Estimates for ideal, clean interfaces

Calculations on Ir2Si(001) [Pnma] covered by ErMg(100) [Pm-3m] with estimated r2SCAN+rVV10 yield an ideal work of separation (W_sep) of 4.18 J/m2.

With estimated r2SCAN+rVV10, we obtain for Cmcm YGe(010) on Pnma Ni2Ge(101) an ideal work of separation (W_sep) of 2.9 J/m2.